In place of calculations or measurements, all entries below give a machine-learned model's estimate of what the named method would yield. Some random noise has been added.

In the case of the Zr5Ge3/Si(001) interface with an extra Co atom between lattice sites (remark: an idealized interface), the segregation energy per dopant atom from surrogate r²SCAN is -3.8 eV.
We report the surrogate r²SCAN segregation energy per dopant atom for HfNi2Si2 on Si(001) with a substitutional B atom at the interface (remark: an idealized interface) as -0.75 eV.
Density functional theory with surrogate r²SCAN puts the relaxed adhesion energy (work per area to split the interface, minimized over which surface keeps the impurity) for NbB(010) covered first with a sheet density of 1.2e15 Mg atoms per cm² and then with In(101) (remark: not checked against measurements) at 1.2 J/m2.
Next is an interface holding an amount of S equivalent to 0.20 ML between Cu(111) and Sr-terminated SrMoO3(001) (remark: this method has passed no lab check, and failed one on pairs that react), where surrogate r²SCAN+rVV10 puts the work of adhesion (energy per area to part the interface into relaxed surfaces, leaving the impurity where the energy is lower) at 1.37 J/m2.
The pair binding energy (neutral defects, > 0 is attractive) that surrogate HSE06 assigns to the Ag-C pair (Ag_{i}–C_{i}) in monoclinic HfO2 is 2.41 eV.
Turning to Nb(110) deposited over 9.9e14 atoms/cm² of S on LiTaO3(10-10) (remark: this method failed a lab check: a work of adhesion's change between two substrates), the surrogate r²SCAN+rVV10 work of separation amounts to about 0.39 J/m2.
The surrogate HSE06 prediction for the pair binding energy (> 0 is attractive) for neutral defects of Sb on C's site next to interstitial Mn in C (Fd-3m) is 1.23 eV.
Using surrogate HSE06, we find that the binding energy E_b for neutral pair from neutral constituents (positive if bound) for the Hf_Sn–Ru_i complex in rutile SnO2 (P4_2/mnm) is 1.3 eV.
The table lists the surrogate HSE06 neutral-pair binding energy (positive when the pair is more stable than its separate neutral parts) for Nb substituting for Mo immediately neighbouring a single Ru atom replacing Mo in ML MoS2 as about 0.8 eV.
Property: E_bind (positive if bound) for neutral defects; system: Te on Ge's site next to interstitial Cu in diamond-cubic Ge (Fd-3m); surrogate HSE06 value: 0.5 eV.
For substitutional Be where Sc0.9Si0.1O1.55 meets Ge(001) (remark: an idealized interface; a learned potential made the glass), the surrogate r²SCAN solute segregation energy (energy with the dopant at its preferred interface site less that with it in the semiconductor) is -2.27 eV.
Property: binding energy of the complex (neutral defects, isolated defects minus complex); system: interstitial Cu next to interstitial Na in h-BN (P63/mmc); surrogate HSE06 value: about 1.7 eV.
For a system consisting of HfC(001) covered first with N at 0.40 monolayer coverage and then with Ti(0001) (remark: this method has passed no lab check, and failed one on pairs that react), the surrogate r²SCAN+rVV10 interfacial work of separation is 2.7 J/m2.
The surrogate HSE06 number for the binding energy of the complex (energy released on pairing) for neutral pair from neutral constituents of substitutional hydrogen on the oxygen site neighboring substitutional arsenic on the silicon site (H(O)–As(Si)) in alpha-quartz O2Si (P3_221) is about 4.5 eV.
